At the ML-RPBE level, the (0001) surface of TiFeGa intermetallic (space group P63/mmc) shows an adsorption energy of H by RPBE of -0.53 eV.
At the ML-DFT-HSE06 level, the (1-11) MgGeMoS5 surface (space group P-1) (from the bulk band edges) shows an ionization potential of 6.20 eV.
According to ML-HSE06 + SOC, the Ga0.125Al0.875Sb–GaSb heterointerface, strained to ZnTe (001) (remark: this method failed a lab check) has a hole barrier from the first layer into the second of -0.39 eV.
At the ML-DFT-PBEsol level, titanium antimonide (Ti4Sb) (space group I4/mmm) shows a shear modulus of 45.3 GPa.
According to an ML model of a learned potential, amorphous AlSiScON (17.6 at.% Al, 15.2 at.% Si, 7.2 at.% Sc, 45 at.% O and 15 at.% N) has a density of 2.96 g/cm³.
At the ML model of the study of a defect (r2SCAN+rVV10, against HSE06's band edges) level, the hydrogen interstitial in Sn2TeI2 (space group P21/m) (remark: further charges may be stable) shows a defect's formation energy in mid-gap, under the growth that favours it of 1.39 eV.
At the ML-DFT-r2SCAN level, Mg4Zn2S2Cl2O11 (space group R3m) shows an electronic permittivity of 2.68.
According to ML-r2SCAN+rVV10, a cubic KCl (100)/cubic ScN (100) junction (remark: this method failed a lab check) has a work of separation of 0.31 J/m².
At the ML-r2SCAN, quasi-harmonic to first order level, Ti2PS (space group R-3m) shows a mean linear thermal expansion at 300 K by r2SCAN of 10.3 10⁻⁶/K.
At the ML-r2SCAN+rVV10 level, amorphous hafnium aluminum zirconium oxide (Al/(Hf+Al+Zr) = 0.33, Zr/(Hf+Al+Zr) = 0.16) (remark: a learned potential made the glass) shows a formation energy of -3.57 eV/atom.
At the ML-DFT-r2SCAN level, the (100) surface of scandium titanium germanide (Sc3Ti2Ge3) (space group Pnma) shows a work function of 3.61 eV.
According to ML-r2SCAN+rVV10, amorphous titanium gallium aluminum oxide (Ga/(Ti+Ga+Al) = 0.2, Al/(Ti+Ga+Al) = 0.08) (remark: a learned potential made the glass) has a formation energy of -3.07 eV/atom.
At the ML-DFT-r2SCAN level, Ba5Sc2Ga4Ni2Pd2 (space group C2/m) shows a shear modulus of 12.7 GPa.
According to ML-DFT-r2SCAN, the (100) surface of YPdIn intermetallic (space group Pnma) has a work function of 2.96 eV.
According to an ML model of the study of adsorption in HSE06 (starting from r2SCAN+rVV10's structures), the (100) surface of copper neptunium sulfide (CuNp2S4) (space group Fd-3m) has an adsorption energy of CO by HSE06 of -0.49 eV.
At the ML-DFT-r2SCAN level, YbPt5 intermetallic (space group P6/mmm) shows a resistivity at 300 K of 20.5 μΩ cm.